| Crystal | Space group | Case | Theory | Result |
|---|---|---|---|---|
| MgSbAsO6 | P-31c | - | ML-r²SCAN | isotope-pure κph at T = 300 K, averaged over directions (BTE, r2SCAN) 12.5 W m⁻¹ K⁻¹ |
| Ba3PdSb2 | Pnma, #62 | evaluated at temperature T = 300 K | ML-r²SCAN | isotopically pure κph 0.81 W m⁻¹ K⁻¹ |
| mercury peroxide (HgO2) | Pa-3, #205 | evaluated at temperature T = 300 K | ML-r²SCAN | isotopically pure κph 4.6 W m⁻¹ K⁻¹ |
| GePt2O6 | Cc, #9 | evaluated at temperature T = 300 K | ML-r²SCAN | isotopically pure κph 42 W m⁻¹ K⁻¹ |
| Rb3Al2Bi3 | Cmcm | temperature: 300 | ML-r2SCAN+rVV10 | isotope-pure κph at T = 300 K, averaged over directions (BTE, r2SCAN) 0.69 W m⁻¹ K⁻¹ |
| TaNbSiTe4 | P21 | - | ML-r2SCAN+rVV10 | isotope-pure κph at T = 300 K, averaged over directions (BTE, r2SCAN) 12.5 W m⁻¹ K⁻¹ |
| TlTaV2O8 | Cccm, #66 | evaluated at temperature T = 300 K | ML-r²SCAN | isotopically pure κph 1.16 W m⁻¹ K⁻¹ |
| ordered K0.2Na0.8Si1.8Sn0.2As3 | Pnma, #62 | - | ML-r²SCAN | isotope-pure κph at T = 300 K, averaged over directions (BTE, r2SCAN) 0.71 W m⁻¹ K⁻¹ |